Surrogate-model predictions

estimated r2SCAN+rVV10 run on P4/mbm V3B2(201) on Pnma LaYO3(100) (remark: this method failed a lab check: work of separation) finished: separation work = 2.4 J m-2
estimated r2SCAN+rVV10 run on P-31m Ta2N(10-10) on I41md NbP(103) finished: separation work = 3.4 J m-2